Properties predicted by machine learning for known or invented materials:

1. film of ruthenium(0001) on B-ended ditantalum boride (001) (CuAl2 structure): ML-r²SCAN+rVV10 (remark: this method failed a lab check) work of separation 5.46 J/m2
2. Cs3K3Bi2Cl12 [P-1]: ML-r²SCAN+rVV10 K0 16.6 GPa
3. Ca₂Cu₂Sn [Fdd2], v_Cu⁰, Cu-rich regime: ML-r²SCAN formation energy 0.39 eV
4. NiTaP₂ [Pnma]: ML-r²SCAN enthalpy of formation -0.73 eV/atom
5. β-Ga₁.₂₅Al₀.₇₅O₃/β-Al₁.₂₅In₀.₂₅Ga₀.₅O₃ heterojunction, (010) orientation, at the in-plane lattice constant of β-Al₀.₅Ga₁.₅O₃: an ML model of a dielectric-dependent hybrid with spin–orbit coupling (remark: this method failed a lab check) barrier height for holes going from the first layer to the second layer 0.16 eV
6. lanthanum hexaboride/β-Ga₂O₃(100) contact: ML-r²SCAN with HSE06 band edges (remark: this method failed a lab check) n-SBH 0.17 eV
7. gallium arsenide/gallium antimonide heterojunction, (001) orientation, at the in-plane lattice constant of GaSb: ML-HSE06 with spin–orbit coupling (remark: this method failed a lab check) barrier height for electrons going from the first layer to the second layer 0.76 eV
8. Zn2I3Cl3 [C2]: ML-r²SCAN K0 8.3 GPa